Machine-learning estimates, not calculations

With estimated HSE06, we obtain for K on Ge's site next to Sb on Ge's site in rutile GeO2 (P42/mnm) (remark: shallow levels aren't counted) a transition level above valence band (0/-1) of 1.27 eV.
Calculations on B on Hf's site next to Te on O's site in HfO2 (Pca21) with ML-estimated HSE06 (remark: shallow levels aren't counted) yield a transition level above valence band (+7/+5) of 0.53 eV.
Calculations on a defect pair of a W substitutional on Al and a Mg substitutional on Al in corundum (alumina) with ML-predicted HSE06 (remark: shallow levels aren't counted) yield a transition level above valence band (-1/-2) of 7.02 eV.
Calculations on a defect pair of a C interstitial and a Mn substitutional on Mo in 2H-molybdenum disulfide with estimated HSE06 (remark: shallow levels aren't counted) yield a transition level above valence band (0/-1) of 1.19 eV.
With ML-predicted HSE06, we obtain for a defect pair of a Sc substitutional on Sn and a La substitutional on Sn in rutile tin dioxide (remark: shallow levels aren't counted) a transition level above valence band (-1/-2) of 1.66 eV.
Calculations on a defect pair of a N interstitial and the Ga self-interstitial in β-gallium oxide with estimated HSE06 (remark: shallow levels aren't counted) yield a transition level above valence band (+4/+2) of 1.05 eV.
With ML-predicted HSE06, we obtain for a defect pair of a C interstitial and substitutional Sr in silicon-I (remark: shallow levels aren't counted) a transition level above valence band (+1/0) of 0.34 eV.
Calculations on As on B's site next to Li on B's site in cubic BAs (F-43m) with ML-estimated HSE06 (remark: shallow levels aren't counted) yield a transition level above valence band (+1/0) of 0.23 eV.